Output of a DFT surrogate (not first-principles results)

[ML-DFT (r2SCAN)] Al2Ag2GeS6 (space group C2/m): hole effective mass m_p* = 0.8 m_0
[ML-r2SCAN+rVV10] C16H15MgClN2O2S (space group P-1): hole effective mass m_p* = 10 m_0
[ML-r2SCAN+rVV10] CaMgSbCl (space group C2/m): hole effective mass m_p* = 0.7 m_0
[ML-r2SCAN+rVV10] Re22Tl7S28I3Cl14 (space group P-1): hole effective mass m_p* = 6 m_0
[ML-DFT (r2SCAN)] RbLiMgP2O7 (space group Pna21): hole effective mass m_p* = 12 m_0
[ML-r2SCAN+U] Co3V4BaAs2O17 (space group P-1): hole effective mass m_p* = 14 m_0
[ML-r2SCAN+rVV10] CH4YNaO7P2 (space group P21/c): hole effective mass m_p* = 14 m_0
[ML-r2SCAN+U] CrP4O11 (space group P21/c): hole effective mass m_p* = 26 m_0
[ML-DFT (r2SCAN)] PbRa2TeO6 (space group Fm-3m): hole effective mass m_p* = 0.7 m_0
[ML-r2SCAN+U+rVV10] Ga4(Se2O4)(VO4)2·2H2O (space group P21/c): hole effective mass m_p* = 19 m_0
[ML-r2SCAN+U+rVV10] C4H8Rb2Zr4NiO10 (space group P21/c): hole effective mass m_p* = 7 m_0
[ML-DFT (r2SCAN)] Li5P3H10C6O (space group P-1): hole effective mass m_p* = 5 m_0
[ML-r2SCAN+rVV10] PaLi2K2Se4 (space group C2/m): hole effective mass m_p* = 27 m_0
[ML-DFT (r2SCAN)] Zn4ScY3Ge2O14 (space group P21): hole effective mass m_p* = 5 m_0
[ML-r2SCAN+rVV10] ZnAg2P2S6 (space group C2/c): hole effective mass m_p* = 1.3 m_0
[ML-DFT (r2SCAN)] HgLi4As2 (space group R-3m): hole effective mass m_p* = 0.6 m_0